| Compound | Theory | Remark | Result |
|---|---|---|---|
| KNb0.25Ta0.75O3/BiLu0.75Sc0.25O3 heterojunction (substrate: SrHfO3(001)) | an ML model of a dielectric-dependent hybrid+SOC | this method failed a lab check | valence band step from BiSc0.25Lu0.75O3 to KTa0.75Nb0.25O3 -0.67 eV |
| KNbO3/LaInO3 heterojunction (substrate: LaInO3(001)) | an ML model of a dielectric-dependent hybrid+SOC | this method failed a lab check | valence band step from LaInO3 to KNbO3 0.23 eV |
| β-In0.5Al0.5GaO3/β-Ga0.5Al1.5O3 heterojunction (substrate: β-Ga2O3(−201)) | an ML model of a dielectric-dependent hybrid+SOC | this method failed a lab check | valence band step from β-Al1.5Ga0.5O3 to β-Al0.5In0.5GaO3 0.77 eV |
| β-Ga1.75In0.25O3/β-AlGa0.5In0.5O3 heterojunction (substrate: β-Al0.5In0.25Ga1.25O3(001)) | an ML model of a dielectric-dependent hybrid+SOC | this method failed a lab check | valence band step from β-AlIn0.5Ga0.5O3 to β-In0.25Ga1.75O3 0.00 eV |
| NaSbO3/K0.5Ag0.5Nb0.25Sb0.75O3 heterojunction (substrate: BaTiO3(001)) | an ML model of a dielectric-dependent hybrid+SOC | this method failed a lab check | valence band step from K0.5Ag0.5Nb0.25Sb0.75O3 to NaSbO3 -0.67 eV |
| SrSn0.25Ti0.75O3/LaScO3 on K0.5Ag0.5TaO3(001) | an ML model of a dielectric-dependent hybrid+SOC | this method failed a lab check | valence band step from LaScO3 to SrSn0.25Ti0.75O3 -0.01 eV |
| SrHfO3/PbZrO3 on Ba0.5Pb0.5HfO3(001) | an ML model of a dielectric-dependent hybrid+SOC | this method failed a lab check | valence band step from PbZrO3 to SrHfO3 -1.24 eV |
| LaInO3/CaZrO3 heterojunction (substrate: PrScO3(001)) | an ML model of a dielectric-dependent hybrid+SOC | this method failed a lab check | valence band step from CaZrO3 to LaInO3 0.71 eV |
| β-In0.5Al0.5GaO3/β-Al0.25In0.5Ga1.25O3 heterojunction (substrate: β-Al0.5In0.25Ga1.25O3(010)) | an ML model of a dielectric-dependent hybrid+SOC | this method failed a lab check | valence band step from β-Al0.25In0.5Ga1.25O3 to β-Al0.5In0.5GaO3 0.07 eV |
| CaZrO3/BaTiO3 heterojunction (substrate: Ba0.5Pb0.5Sn0.5Ti0.5O3(001)) | an ML model of a dielectric-dependent hybrid+SOC | this method failed a lab check | valence band step from BaTiO3 to CaZrO3 -0.77 eV |
| CaTiO3/KNbO3 heterojunction (substrate: LaAlO3(001)) | an ML model of a dielectric-dependent hybrid+SOC | this method failed a lab check | valence band step from KNbO3 to CaTiO3 0.05 eV |
| β-Al1.5Ga0.5O3/β-Al1.25Ga0.75O3 on β-Ga2O3(−201) | an ML model of a dielectric-dependent hybrid+SOC | this method failed a lab check | valence band step from β-Al1.25Ga0.75O3 to β-Al1.5Ga0.5O3 -0.09 eV |
| PbTi0.5Sn0.5O3/SrHfO3 heterojunction (substrate: Ba0.5Sr0.5HfO3(001)) | an ML model of a dielectric-dependent hybrid+SOC | this method failed a lab check | valence band step from SrHfO3 to PbSn0.5Ti0.5O3 1.15 eV |
| KTa0.75Sb0.25O3/LaGa0.5Sc0.5O3 on K0.5Ag0.5TaO3(001) | an ML model of a dielectric-dependent hybrid+SOC | this method failed a lab check | valence band step from LaGa0.5Sc0.5O3 to KTa0.75Sb0.25O3 -0.36 eV |
| La0.5Y0.5ScO3/K0.5Ag0.5TaO3 on SrTiO3(001) | an ML model of a dielectric-dependent hybrid+SOC | this method failed a lab check | valence band step from K0.5Ag0.5TaO3 to La0.5Y0.5ScO3 -0.26 eV |
| β-Al0.25In0.25Ga1.5O3/β-Al1.25In0.5Ga0.25O3 on β-Al0.25In0.25Ga1.5O3(010) | an ML model of a dielectric-dependent hybrid+SOC | this method failed a lab check | valence band step from β-Al1.25In0.5Ga0.25O3 to β-Al0.25In0.25Ga1.5O3 0.17 eV |